Formula & Symmetry & Case & Theory & Remark & Result \\
\hline
Ag on AlSb(110) & - & - & ML-r²SCAN & - & interface energy 0.69 J/m² \\
Ca3Ni2Rh2Sc4 & P-3m1 & - & ML-HSE & - & predicted band gap 0.00 eV \\
Sc3RhO6 & Ia-3 & - & ML-r²SCAN & - & energy of formation -3.11 eV per atom \\
NdTl2Fe3C2O11 & R3 & - & ML-r²SCAN+U & - & bulk modulus 80 GPa \\
cobalt copper carbide Co$_4$CuC$_4$ & I4/m & - & ML-r²SCAN & - & energy of formation 0.26 eV per atom \\
In0.5625Al0.4375As/In0.6875Ga0.3125P0.6875Sb0.3125 on InP(001) & - & - & ML-HSE06 with spin–orbit coupling & this method failed a lab check & hole barrier from the first layer into the second -0.42 eV \\
F$_3$FeGa$_6$O$_{24}$ & R3 & - & ML-r²SCAN+U & - & shear modulus 40.8 GPa \\
amorphous HfSiO$_x$ (Hf:Si = 86:14) & - & - & ML-r²SCAN with HSE06's shift & a learned potential made the glass; this method failed a lab check & predicted Tauc gap 5.60 eV \\
Ru(0001) on TiO2-terminated cubic perovskite-structured BaTiO$_3$(001) & - & - & ML-r²SCAN+rVV10 with HSE06 band edges & - & electron barrier 0.16 eV \\
SSe$_7$Zn$_8$ & F$\bar{4}$3m & substitutional bismuth impurity at the sulfur site, in the growth that favours it most & ML-r²SCAN with HSE06 band edges & further charges may be stable & formation energy with Fermi level in mid gap 1.62 eV \\
calcium lanthanum boride CaLaB$_{12}$ & Pm & - & ML-r²SCAN & - & plasma frequency 3.45 eV \\
amorphous Te$_{0.56}$Ge$_{0.35}$Si$_{0.09}$ & - & - & ML-r²SCAN+D3 & a learned potential made the glass & formation energy 0.05 eV/atom \\
Fe$_{0.74}$B$_{0.23}$C$_{0.03}$ glass & - & - & ML-r²SCAN & a learned potential made the glass; the modulus is about 15% above a fully relaxed glass's & Young's modulus 189 GPa \\
amorphous SiO2/HfO2 with an oxide layer of 50% Te and 50% Th & - & - & ML-r²SCAN & a learned potential made the glass; this method failed a lab check; the HfO2 is largely crystalline & threshold shift -0.590 V \\
Mg12Zn3CdTe16 & P-43m & Mg migration by the interstitial mechanism, charge: 2, path: the easiest & ML-r²SCAN+rVV10 on a learned potential's paths & - & migration barrier 0.77 eV \\
lithium barium aluminum phosphide LiBaAl$_3$P$_4$ & P4$_2$/m & - & ML-DD-RSH-CAM with spin-orbit coupling & - & predicted band gap 1.82 eV \\
a-SiO$_2$/a-HfO$_2$ interface with W–Te oxide interlayer (cation ratio 50:50) & - & - & ML-r²SCAN & a learned potential made the glass; this method failed a lab check; the HfO2 is largely crystalline & threshold shift -0.696 V \\
amorphous silicon boron aluminum lanthanum oxynitride (Si$_{0.41}$B$_{0.24}$Al$_{0.18}$La$_{0.17}$O$_{1.58}$N$_{0.083}$) & - & - & ML-r²SCAN & a learned potential made the glass & static dielectric constant 7.8 \\
amorphous Ge$_{0.49}$Se$_{0.37}$Al$_{0.14}$ & - & - & an ML model of a learned potential & - & density 4.45 g/cm³ \\
Gd2CdSi3 & Fmmm & (115) surface & ML-RPBE & - & adsorption energy of CO by RPBE -0.68 eV \\
intermetallic RuAgGa$_2$ & Pmn2$_1$ & - & ML-HSE & - & predicted band gap 0.00 eV \\
PtGe(101) [Pnma] on a Mo$_2$N(101) [I4$_1$/amd] substrate, lattice match 2 & - & - & ML-r²SCAN+rVV10 & this method failed a lab check & work of separation 3.99 J/m² \\
AlFe$_8$Mo$_2$NbV$_4$ & R$\bar{3}$ & - & ML-r²SCAN & - & plasma frequency 2.72 eV \\
amorphous Ge$_{0.85}$Ta$_{0.09}$Al$_{0.06}$O$_x$ & - & - & ML-r²SCAN & a learned potential made the glass & formation energy -2.25 eV/atom \\
amorphous Se$_{0.51}$Ga$_{0.36}$Ge$_{0.13}$ & - & - & ML-r²SCAN+rVV10 & a learned potential made the glass & Young's modulus 42.9 GPa \\
amorphous Si$_{0.98}$Na$_{0.02}$O$_x$ & - & - & ML-r²SCAN+rVV10 & a learned potential made the glass & Young's modulus 67 GPa \\
Ca6Th3Pd4 & Cmcm & - & ML-r²SCAN & - & bulk modulus 38.5 GPa \\
orthorhombic ErFe₅As₃ & No. 62 & - & ML-r²SCAN & 4f levels left out & predicted band gap 0.00 eV \\
P63/mmc Be(0001) on Pn-3m Fe2S(111) & - & - & ML-r²SCAN+rVV10 & this method failed a lab check & work of separation 2.45 J/m² \\
amorphous silicon yttrium oxynitride (Si$_{0.82}$Y$_{0.18}$O$_{1.036}$N$_{0.583}$) & - & - & ML-r²SCAN & a learned potential made the glass & formation energy -2.31 eV/atom \\
bilayer of ZrTe & - & - & ML-r²SCAN+rVV10 & this method failed a lab check & work of separation 0.493 J/m² \\
AgCsMo$_3$O$_{15}$SSn$_6$ & P$\bar{1}$ & sulfur vacancy & ML-DD-RSH-CAM & further charges may be stable & transition level above valence band (+1/0) 1.25 eV \\